Surrogate-model predictions

Within ML-estimated HSE06 hybrid DFT, the tin-titanium pair (SnMg–TiMg) in B1 MgO is found to have an association energy (Sn_Mg (q = 0) + Ti_Mg (q = 0) → (Sn_Mg-Ti_Mg) (q = 0), isolated defects minus complex) of 0.37 eV.
Within estimated HSE06 hybrid DFT, the indium-tellurium pair (InGe–TeGe) in diamond-cubic Ge (Fd3̄m) is found to have an association energy (Fermi energy at mid-gap, isolated defects minus complex) of 0.89 eV.
Within surrogate HSE06 hybrid DFT, the silver-cadmium pair (AgAl–CdAl) in sapphire (Al₂O₃) (remark: shallow levels aren't counted) is found to have a (2-/-) charge transition level above the VBM of 1.81 eV.
Ti on Hf's site next to interstitial Cu in monoclinic HfO2 (P21/c) was studied in surrogate HSE06 hybrid DFT (remark: shallow levels aren't counted), where its (0/+) charge transition level above the VBM equals 3.34 eV.
O on N's site next to Ti on Si's site in Si2N2O (Cmc21) was studied in ML-estimated HSE06 hybrid DFT, where its association energy (Fermi energy at mid-gap, isolated defects minus complex) equals 0.85 eV.
Hfᵢ migration in zinc-blende GaP (2+ charge state) was studied in ML-predicted r2SCAN meta-GGA, where its migration barrier equals 1.72 eV.
Within ML-predicted HSE06 hybrid DFT, As on Sn's site next to interstitial Fe in rutile SnO2 (P42/mnm) is found to have an association energy (neutral pair from neutral constituents, isolated defects minus complex) of 1 eV.
The gallium-iodine pair (GaSi–IN) in β-Si₃N₄ was studied in ML-predicted HSE06 hybrid DFT (remark: shallow levels aren't counted), where its (-/+) charge transition level above the VBM equals 4.1 eV.
The titanium-zinc pair (TiZr–ZnZr) in monoclinic ZrO₂ (P2₁/c) was studied in ML-predicted HSE06 hybrid DFT (remark: shallow levels aren't counted), where its (2-/0) charge transition level above the VBM equals 1.23 eV.
The phosphorus-silicon pair (PTe–SiCd) in sphalerite-type CdTe was studied in estimated HSE06 hybrid DFT, where its association energy (P_Te (q = -1) + Si_Cd (q = +2) → (P_Te-Si_Cd) (q = +1), isolated defects minus complex) equals 0.88 eV.
Ag on Si's site next to interstitial Cr in diamond cubic Si (Fd-3m) was studied in ML-HSE06 hybrid DFT, where its association energy (Fermi energy at the conduction band edge, isolated defects minus complex) equals 1.63 eV.
Within ML-predicted HSE06 hybrid DFT, the iron-hafnium pair (FeGa–HfGa) in monoclinic InGaZnO₄ (P2/m) (an ordered alloy) is found to have an association energy (Fe_Ga (q = +1) + Hf_Ga (q = +1) → (Fe_Ga-Hf_Ga) (q = +2), isolated defects minus complex) of -0.09 eV.
Seᵢ migration in rutile GeO₂ (2+ charge state) was studied in ML-estimated r2SCAN meta-GGA, where its migration barrier equals 1.17 eV.
Within surrogate HSE06 hybrid DFT, Li on Ga's site next to Sn on Ga's site in wurtzite GaN (P63mc) (remark: shallow levels aren't counted) is found to have a (0/+) charge transition level above the VBM of 0.22 eV.
The aluminum-phosphorus pair (AlZr–PO) in monoclinic HfZrO₄ (Pc) (an ordered alloy) was studied in surrogate HSE06 hybrid DFT, where its association energy (Al_Zr (q = -1) + P_O (q = -1) → (Al_Zr-P_O) (q = -2), isolated defects minus complex) equals 0.36 eV.
The bromine-sulfur pair (BrO–SO) in quartz (SiO₂) (P3₂21) was studied in ML-predicted HSE06 hybrid DFT, where its association energy (Br_O (q = +1) + S_O (q = 0) → (Br_O-S_O) (q = +1), isolated defects minus complex) equals 0.34 eV.
The arsenic-nitrogen pair (As_La–Nᵢ) in hexagonal La₂O₃ was studied in ML-predicted HSE06 hybrid DFT, where its association energy (As_La (q = -2) + Nᵢ (q = -1) → (As_La-Nᵢ) (q = -3), isolated defects minus complex) equals 0.64 eV.
The antimony-zirconium pair (SbSi–ZrO) in zircon (ZrSiO₄) was studied in ML-HSE06 hybrid DFT, where its association energy (neutral pair from neutral constituents, isolated defects minus complex) equals 2.61 eV.
The phosphorus-tungsten pair (PB–WB) in cubic BN was studied in surrogate HSE06 hybrid DFT, where its association energy (P_B (q = 0) + W_B (q = -1) + e⁻ → (P_B-W_B) (q = -2), isolated defects minus complex) equals 1.74 eV.
The aluminum-chlorine pair (AlZn–ClTe) in cubic ZnTe was studied in ML-predicted HSE06 hybrid DFT (remark: shallow levels aren't counted), where its (0/2+) charge transition level above the VBM equals 1.31 eV.
Na on Sr's site next to Zn on Ti's site in tetragonal SrTiO3 (I4/mcm) was studied in ML-HSE06 hybrid DFT, where its association energy (Na_Sr (q = -1) + Zn_Ti (q = 0) → (Na_Sr-Zn_Ti) (q = -1), isolated defects minus complex) equals 0.1 eV.
Within ML-HSE06 hybrid DFT, the carbon-tantalum pair (CSi–TaSi) in zinc-blende SiGe (F4̄3m) (an ordered alloy) is found to have an association energy (C_Si (q = 0) + Ta_Si (q = 0) → (C_Si-Ta_Si) (q = 0), isolated defects minus complex) of 0.22 eV.
The arsenic-strontium pair (AsN–SrAl) in wurtzite AlN was studied in ML-estimated HSE06 hybrid DFT, where its association energy (As_N (q = +1) + Sr_Al (q = 0) → (As_N-Sr_Al) (q = +1), isolated defects minus complex) equals 1.5 eV.
Within ML-HSE06 hybrid DFT, Snᵢ migration in rhombohedral LiTaO₃ (2+ charge state) is found to have a migration barrier of 1.58 eV.